# Properties predicted by machine learning for possibly hypothetical materials

P63/mmc LiO(10-10) on P21/c LaTaO4(100) by ML-r2SCAN+rVV10 with HSE06 band edges => valence band step from LaTaO₄ to LiO 1.0 eV
Sr₄P₂O(110) on a Mg₃P₂(110) substrate by ML-r2SCAN+rVV10 with HSE06 band edges => valence band step from Mg₃P₂ to Sr₄P₂O 0.9 eV
Al₂TiO₅(010) on a Lu₂O₃(110) substrate by ML-r2SCAN+rVV10 with HSE06 band edges => valence band step from Lu₂O₃ to Al₂TiO₅ -0.7 eV
TiCoSb(100) on a ZnGa₂Se₄(100) substrate by ML-r2SCAN+rVV10 with HSE06 band edges => valence band step from ZnGa₂Se₄ to TiCoSb 0.5 eV